Machine-learning estimates, not calculations

ML-predicted r²SCAN+rVV10 gives Ni(001) on SrSnO3(001) (orthorhombic perovskite structure) (remark: this method failed a lab check: a work of adhesion's change between two substrates) a work of separation of 2.3 J/m².

ML-predicted r²SCAN+rVV10 predicts that Pm-3m YbHg(110) on Fm-3m Rb2PbCl6(110) (remark: this method failed a lab check: work of separation) has a work of separation of 2.62 J/m².

ML-predicted r²SCAN+rVV10 gives a film of tetragonal FeNi (001) on NaTl-type LiGa (110) a work of separation of 2.81 J/m².

ML-predicted r²SCAN+rVV10 gives a film of cubic MgPd (110) on B2 TiRe (110) a work of separation of 4.03 J/m².

ML-predicted r²SCAN+rVV10 predicts that Pd(001) on HfC(110) (rock salt structure) (remark: this method has passed no lab check, and failed one on pairs that react) has a work of separation of 4.46 J/m².

ML-predicted r²SCAN+rVV10 gives a film of antiperovskite Ti$_{3}$AlN (100) on orthorhombic CaCl$_{2}$ (100) (remark: this method failed a lab check: work of separation) a work of separation of 0.62 J/m².

ML-predicted r²SCAN+rVV10 gives a TiN (001) coating on ζ-Fe2N-structured Mo$_{2}$C (110) (remark: this method has passed no lab check, and failed one on pairs that react) a work of separation of 2.98 J/m².

ML-predicted r²SCAN+rVV10 gives a film of orthorhombic ZrGe$_{2}$ (010) on hexagonal V$_{2}$AlC (10$\bar{1}$0) a work of separation of 2.06 J/m².

ML-predicted r²SCAN+rVV10 predicts that a Be (0001) coating on rock salt-structured NaF (001) (remark: this method failed a lab check: a work of adhesion's change between two substrates) has a work of separation of 0.31 J/m².

ML-predicted r²SCAN+rVV10 predicts that a film of monoclinic MoO$_{2}$ (10$\bar{1}$) on tetragonal ZnF$_{2}$ (101) (remark: this method failed a lab check: work of separation) has a work of separation of 2.26 J/m².

ML-predicted r²SCAN+rVV10 gives a film of tetragonal CdSnAs$_{2}$ (100) on tetragonal AgGaSe$_{2}$ (101) a work of separation of 0.68 J/m².

ML-predicted r²SCAN+rVV10 predicts that a film of rhombohedral Fe$_{2}$O$_{3}$ (0001) on α-BiTaO$_{4}$ (010) has a work of separation of 1.13 J/m².

ML-predicted r²SCAN+rVV10 gives a film of triclinic HfZrO$_{4}$ (101) [baddeleyite (-101)] on trigonal CaCd$_{2}$P$_{2}$ (10$\bar{1}$1) a work of separation of 1.04 J/m².

ML-predicted r²SCAN+rVV10 gives a film of tetragonal SnO$_{2}$ (100) on cubic RbCl (100) a work of separation of 0.42 J/m².

ML-predicted r²SCAN+rVV10 predicts that R-3m MgCN2(01-12) on P4/nmm LaCuOSe(101) has a work of separation of 0.58 J/m².

ML-predicted r²SCAN+rVV10 predicts that a film of β-Mo$_{2}$N (100) on rhombohedral Bi$_{2}$Te$_{3}$ (0001) (remark: this method failed a lab check: work of separation) has a work of separation of 1.32 J/m².

ML-predicted r²SCAN+rVV10 predicts that a film of cubic ScAl$_{3}$ (100) on tetragonal MgSiAs$_{2}$ (001) (remark: this method failed a lab check: work of separation) has a work of separation of 1.81 J/m².

ML-predicted r²SCAN+rVV10 gives a film of orthorhombic ScGe (001) on delafossite PtCoO$_{2}$ (0001) a work of separation of 5.22 J/m².

ML-predicted r²SCAN+rVV10 predicts that a film of orthorhombic CsCuO (110) on orthorhombic Na$_{2}$PtO$_{2}$ (001) has a work of separation of 0.38 J/m².

ML-predicted r²SCAN+rVV10 predicts that a film of tetragonal Ni$_{2}$B (110) on cubic LaPb$_{3}$ (100) has a work of separation of 2.97 J/m².

ML-predicted r²SCAN+rVV10 gives a film of trigonal ZrTe$_{2}$ (0001) on rhombohedral RbYS$_{2}$ (0001) (remark: this method failed a lab check: work of separation) a work of separation of 0.33 J/m².

ML-predicted r²SCAN+rVV10 predicts that P42/n Nb3Si(110) on Pm-3n W(100) has a work of separation of 5.65 J/m².

ML-predicted r²SCAN+rVV10 predicts that a film of cubic Ir (111) on fergusonite GdNbO$_{4}$ (010) (remark: this method failed a lab check: work of separation) has a work of separation of 1.04 J/m².

ML-predicted r²SCAN+rVV10 gives a film of MAX-phase Ti$_{2}$AlN (0001) on rock-salt PaN (100) a work of separation of 2.89 J/m².

ML-predicted r²SCAN+rVV10 predicts that a Ni (111) coating on VSi-terminated A15-structured V$_{3}$Si (001) (remark: this method has passed no lab check, and failed one on pairs that react) has a work of separation of 4.94 J/m².

ML-predicted r²SCAN+rVV10 predicts that a film of 1T-PtTe$_{2}$ (0001) on orthorhombic PtSi (011) has a work of separation of 1.01 J/m².

ML-predicted r²SCAN+rVV10 gives a film of CsCl-type SmRh (100) on triclinic HfZrO$_{4}$ (101) [baddeleyite (-101)] (remark: this method failed a lab check: work of separation) a work of separation of 2.26 J/m².

ML-predicted r²SCAN+rVV10 predicts that Fm-3m Cu(111) on Pm-3m RuAl(110) has a work of separation of 3.7 J/m².

ML-predicted r²SCAN+rVV10 gives Cmcm ScSi(111) on Cmcm FeAl6(100) a work of separation of 2.24 J/m².

ML-predicted r²SCAN+rVV10 gives F-43m BP(110) on P21/c Ca3WO6(10-1) a work of separation of 1.75 J/m².

ML-predicted r²SCAN+rVV10 predicts that a film of tetragonal Zr$_{2}$Ni (101) on tetragonal Nb$_{3}$B$_{2}$ (100) has a work of separation of 4.43 J/m².

ML-predicted r²SCAN+rVV10 predicts that a film of antiperovskite K$_{3}$OI (110) on triclinic HfZrO$_{4}$ (001) [baddeleyite (001)] has a work of separation of 0.4 J/m².